These notes report only estimates from a machine-learned model of what the named methods would give, not calculations or measurements. Some random noise has been added.

Using ML-estimated r2SCAN+rVV10, we find that the work of separation (relaxed, with the impurity staying on whichever surface gives the lower energy) for Ta(110) on AlF3(10-10) (rhombohedral trifluoride structure) with an amount of P equivalent to 0.38 ML trapped beneath the film (remark: this method failed a lab check: a work of adhesion's change between two substrates) is 0.37 J/m².
The ML-estimated r2SCAN+rVV10 number for the work of separation of a film of Mo(110) on TaN-ended ε-Fe2N-type Ta2N(10-11) with O at 11.3 atoms per nm² at the interface (remark: this method has passed no lab check, and failed one on pairs that react) is 2.33 J/m².
Our ML-estimated HSE06 estimate of the neutral-pair binding energy for a complex of F on the Se sublattice and one Si atom in place of a host Mo atom at nearest-neighbour separation in monolayer MoSe2 is about 2.05 eV.
The predicted interstitial detachment energy (cost of moving the added interstitial far from the cluster, all species neutral) for the H interstitial held at a single Be3V defect in Si (Fd-3m), using ML-estimated HSE06, is 2.7 eV.
With the ML-estimated r2SCAN functional, the relaxed adhesion energy (work per area to split the interface, minimized over which surface keeps the impurity) for Ir(111) on B-ended aluminium diboride-type TiB2(0001) with 3.6 atoms of Al per square nanometre trapped beneath the film (remark: not checked against measurements) works out to 2.0 J/m2.
Result for a defect pair in GaP (F-43m) with vanadium occupying one Ga site next to one Y atom in place of a host Ga atom, ML-estimated HSE06 level, pair dissociation energy (energy needed to split the neutral pair into isolated neutral defects): 0.4 eV.
Checked the ML-estimated r2SCAN minimum segregation energy (interface minus semiconductor interior, at the most favourable site) for a single Fe interstitial at the interface that Si(001) forms with ZrGe2 (remark: an idealized interface) and got -2.11 eV.
The dopant segregation energy (positive if the dopant prefers the semiconductor interior to every interface site) obtained with ML-estimated r2SCAN for the B interstitial at the interface of amorphous B0.9Hf0.1O1.55 on Si(001) (remark: an idealized interface; a learned potential made the glass) is -1.4 eV.
As for PtGe on Si(111) with one Cr atom in an interstitial position at the interface (remark: an idealized interface), the segregation energy per atom (most stable interface position minus a position inside the semiconductor) with ML-estimated r2SCAN comes out at about -1.55 eV.
If ML-estimated r2SCAN+rVV10 is used for an overlayer of Ag(111) on rutile-type OsO2(101) with Cr at an areal density of 6.1 nm^-2 at the buried interface (remark: this method has passed no lab check, and failed one on pairs that react), the resulting relaxed separation work is 1.87 J/m2.
The short answer is that the ML-estimated r2SCAN interfacial segregation energy (energy at the preferred interface site, taking the semiconductor interior as zero) for S on the Si sublattice at the Si(110) face beneath a layer of Cr3Si (remark: an idealized interface) is -2.71 eV.
Note that the ML-estimated HSE06 neutral-pair binding energy for SrTiO3 with Si on the O sublattice sitting right next to the Sc interstitial is 1.8 eV.
ML-estimated r2SCAN puts the best-site segregation energy for an extra Ru atom between lattice sites at an interface site in the amorphous SiO1.22N0.52/Si(001) stack (remark: an idealized interface; a learned potential made the glass) at -0.5 eV.
For reference, the ML-estimated r2SCAN interfacial work of separation for TiAl(101) on ZrO2(210) (polar orthorhombic hafnia structure) with 4.3e14 atoms/cm² of B between them (remark: not checked against measurements) is 1.60 J/m².
The ML-estimated r2SCAN number for the solute segregation energy (energy with the dopant at its preferred interface site less that with it in the semiconductor) of ScGa3 on Si(110) with Sn occupying one Si site at the interface (remark: an idealized interface) is -0.8 eV.
